Estimates for ideal, clean interfaces

estimated r2SCAN+rVV10 run on BaTe3(100) (P-42_1m) on top of Sr2NBr(0001) (R-3m) finished: interfacial work of separation = 0.3 J/m^2
estimated r2SCAN+rVV10 run on Pm-3m FeRh(100) on P63/mmc Ti(10-11) finished: interfacial work of separation = 4.6 J/m^2